At the ML-r2SCAN+rVV10 level, the (001) surface of PbCo7F16 (C2) (from the bulk band edges) shows an IP of 6.24 eV.
According to ML-r2SCAN+rVV10, averaged at 300 K, tetragonal C9S4N27 (I41/a) has a mean hole effective mass mh* of 12.6 m₀.
According to ML-DFT-r2SCAN, monoclinic AuSn3Se (C2/c) has a predicted band gap of 0.00 eV.
According to ML-DFT-r2SCAN, amorphous Co-B-P alloy (11 at.% B and 6 at.% P, balance Co) (remark: a learned potential made the glass) has a mass density of 8.38 g cm⁻³.
At the ML-DFT-HSE06 level, the (011) surface of GeO2 (C2221) (from the bulk band edges) shows an IP of 10.44 eV.
At the ML-DFT-r2SCAN level, amorphous SiO2/HfO2 with an oxide layer of 75% Nd and 25% In (remark: a learned potential made the glass; this method failed a lab check; the HfO2 is largely crystalline) shows a Vth change of -0.490 V.
According to ML-DFT-r2SCAN, amorphous Ta45Sr43Si12 oxide (remark: a learned potential made the glass) has a static dielectric constant of 13.3.
At the ML-r2SCAN with HSE06 band edges level, the point defect H_i in orthorhombic PtSiSb (Pbca) (optimal growth conditions for forming the defect) (remark: further charges may be stable) shows a defect formation energy with EF halfway between the VBM and CBM of 1.67 eV.
According to ML-DFT-r2SCAN, the (210) face of cubic niobium-germanium (Nb3Ge) (Pm-3n) has an E_surf of 2.09 J/m².
At the ML-r2SCAN+rVV10 level, amorphous Al46Si29B25 oxynitride with 38% N (remark: a learned potential made the glass) shows a mass density of 2.75 g cm⁻³.
At the ML-r2SCAN+rVV10 level, Fddd BaAu2P4 (001) grown on P21/m HfS3 (001) (remark: this method failed a lab check) shows a work of separation of 0.30 J/m².
At the ML-DFT-PBEsol level, triclinic RbGaSe3 (P1) shows a modulus of rigidity of 6.2 GPa.
According to ML-DFT-r2SCAN, amorphous SiO2/HfO2 with an oxide layer of 75% Nb and 25% Ga (remark: a learned potential made the glass; this method failed a lab check; the HfO2 is largely crystalline) has a Vth change of -0.093 V.
At the ML-r2SCAN+rVV10 with HSE06 band edges level, P63/m Sr3GaN3 (0001) with a Fm-3m Co2FeAl (111) overlayer (remark: this method failed a lab check) shows a Schottky barrier height for electrons of -0.48 eV.
At the ML-r2SCAN+rVV10 with HSE06 band edges level, a Cu3Au (111) contact to single-layer GaSe (remark: this method failed a lab check) shows a Schottky barrier height for electrons of 0.77 eV.
At the ML-r2SCAN+rVV10 level, amorphous Ca39Ta27Ti19Al15 oxide (remark: a learned potential made the glass) shows a modulus of elasticity of 91 GPa.